| compound | space group | system | method | work function [eV] |
|---|---|---|---|---|
| orthorhombic La-Cu-In compound La6CuIn5 (110) | Cmmm | - | ML-r²SCAN | 3.1 |
| Sc2Ta2Zn | P4/mbm | (201) surface | ML-r²SCAN | 3.7 |